Surrogate-model predictions

| Crystal | Space group | System | Method | Result |
|---|---|---|---|---|
| α-Al2O3 | R-3c | interstitial Cl next to interstitial O | ML-estimated HSE06 hybrid DFT | binding energy Eb (positive if bound) for Fermi energy at the conduction band edge 0.27 eV |
| monoclinic HfO2 | - | Nb-Re pair (NbHf–ReHf) | ML-estimated HSE06 hybrid DFT | binding energy Eb (positive if bound) for Fermi energy at mid-gap -0.13 eV |
| 4H-SiC | - | F-Be pair (F_C–Be_i) | ML-estimated HSE06 hybrid DFT | binding energy Eb (positive if bound) for F_C (q = +1) + Be_i (q = +1) -> (F_C–Be_i) (q = +2) 1.18 eV |
| C | Fd-3m | interstitial Cl next to interstitial H | ML-HSE06 hybrid DFT | binding energy Eb (positive if bound) for Cl_i (q = +1) + H_i (q = +1) -> (Cl_i–H_i) (q = +2) 0.06 eV |
| zincblende CdTe | - | C-F pair (CTe–FTe) | estimated HSE06 hybrid DFT | binding energy Eb (positive if bound) for Fermi energy at the conduction band edge 0.61 eV |
| diamond cubic Si | - | complex formed by Ni at an interstitial site and vanadium at an interstitial site | estimated HSE06 hybrid DFT | binding energy Eb (positive if bound) for Ni_i (q = 0) + vanadium_i (q = +2) -> (Ni_i–vanadium_i) (q = +2) 0.19 eV |
| β-Si3N4 | P6_3/m | Sb-Li pair (Sb_Si–Li_i) | estimated HSE06 hybrid DFT | binding energy Eb (positive if bound) for Sb_Si (q = -1) + Li_i (q = -1) -> (Sb_Si–Li_i) (q = -2) 1.73 eV |
| α-SnO | P4/nmm | Na on Sn's site next to interstitial Be | surrogate HSE06 hybrid DFT | binding energy Eb (positive if bound) for Fermi energy at mid-gap 0.9 eV |
| zincblende GaSb | F-43m | Ca-Na pair (Ca_Ga–Na_i) | ML-HSE06 hybrid DFT | binding energy Eb (positive if bound) for Ca_Ga (q = -1) + Na_i (q = +1) -> (Ca_Ga–Na_i) (q = 0) 0.39 eV |
| wurtzite ZnO | P63mc | As on O's site next to Nb on Zn's site | surrogate HSE06 hybrid DFT | binding energy Eb (positive if bound) for As_O (q = 0) + Nb_Zn (q = +3) -> (As_O–Nb_Zn) (q = +3) 0.73 eV |
| wurtzite GaN | P6_3mc | Mg-Zr pair (MgGa–ZrGa) | ML-predicted HSE06 hybrid DFT | binding energy Eb (positive if bound) for neutral defects 3.6 eV |
| w-AlN | - | As-Ni pair (As_N–Ni_i) | ML-estimated HSE06 hybrid DFT | binding energy Eb (positive if bound) for As_N (q = 0) + Ni_i (q = +1) -> (As_N–Ni_i) (q = +1) 0.49 eV |
| periclase (MgO) | - | In-Cl pair (In_Mg–Cl_i) | ML-predicted HSE06 hybrid DFT | binding energy Eb (positive if bound) for In_Mg (q = +1) + Cl_i (q = +1) -> (In_Mg–Cl_i) (q = +2) -0.45 eV |
| monoclinic InGaZnO4 | P2/m | Zn-K pair (Zn_Ga–K_i), an ordered alloy | ML-HSE06 hybrid DFT | binding energy Eb (positive if bound) for Zn_Ga (q = 0) + K_i (q = +1) -> (Zn_Ga–K_i) (q = +1) 0.16 eV |
| hexagonal La2O3 | P-3m1 | Ga-Li pair (Ga_La–Li_i) | estimated HSE06 hybrid DFT | binding energy Eb (positive if bound) for Fermi energy at the conduction band edge 0.32 eV |
| 2H-MoS2 | P63/mmc | Ga on S's site next to N on S's site | surrogate HSE06 hybrid DFT | binding energy Eb (positive if bound) for Ga_S (q = 0) + N_S (q = -1) -> (Ga_S–N_S) (q = -1) 0.5 eV |